Approximate values from a learned model for possibly hypothetical materials (not simulated directly):

When SbMg8Al4 in I-42d, No. 122 is calculated with ML-DFT-r2SCAN, the bulk modulus K is 50.1 GPa. When Sr migration by the interstitial mechanism in Sr3GeS in R3 (charge: 2, path: the easiest) is calculated with ML-r²SCAN+rVV10 on a learned potential's paths, the migration energy ΔE_m is 0.39 eV. When Ba2MgLu2Cu2PtO10 in C2/m, No. 12 is calculated with ML-r²SCAN and HSE06, the ε_s is 14.2. When Ta3Ti3W3SeS2 in Pmm2 is calculated with ML-DFT-PBEsol, the bulk modulus K is 165 GPa. When 73ZrO2–11TiO2–9SiO2–7HfO2 glass (mol%) is calculated with ML-r²SCAN with HSE06's shift (remark: a learned potential made the glass; this method failed a lab check), the estimated Tauc-plot optical bandgap is 4.56 eV. When a CsPbCl3(100)/AlInN2(110) [wurtzite (10-10)] junction, coincidence cell 2 is calculated with ML-r²SCAN+rVV10 (remark: this method failed a lab check), the separation work is 1.10 J m⁻². When amorphous In57Sn28N15 oxide is calculated with ML-r²SCAN+rVV10 (remark: a learned potential made the glass), the volumetric mass density is 6.46 g cm⁻³. When the (110) surface of CuTeSe in Pbcn is calculated with an ML model of the study of adsorption in HSE06 (starting from r²SCAN's structures), the sulfur adsorption energy calculated with the HSE06 hybrid functional is 0.59 eV. When Cs2PbZnS4 in I-4, No. 82 is calculated with ML-DFT-r2SCAN, the effective mass of electrons is 0.46 m₀. When Ni3PdO8 in R-3m, No. 166 is calculated with ML-r²SCAN and HSE06, the optical dielectric constant is 8.1. When amorphous SiO2/HfO2 with an oxide layer of 75% Al and 25% Ag is calculated with ML-DFT-r2SCAN (remark: a learned potential made the glass; this method failed a lab check; the HfO2 is largely crystalline), the Vth change is -0.351 V. We ran ML-r²SCAN, without spin-orbit coupling, over all directions on Y3LuTl4S8 in P4/mmm, No. 123 and found that its effective mass of electrons is 0.50 m₀. We ran ML-DFT-r2SCAN on La in Al at 450 K and found that its ΔG_seg (bulk → GB) is -1.82 eV. When In0.875Ga0.125As/In0.5Ga0.5As0.5Sb0.5 on InP0.625Sb0.375(001) is calculated with ML-HSE06+SOC (remark: this method failed a lab check), the conduction band offset E_c(second layer) − E_c(first layer) is 0.37 eV. We ran ML-DFT-r2SCAN on Sc3Sb on amorphous ZrO2 (remark: a learned potential made the glass; this method failed a lab check) and found that its effective work function (EWF) is 3.55 eV. When 65.3La2O3–30.5HfO2–4.2Ta2O5 glass (mol%) is calculated with ML-r²SCAN+rVV10 (remark: a learned potential made the glass), the volumetric mass density is 6.90 g cm⁻³.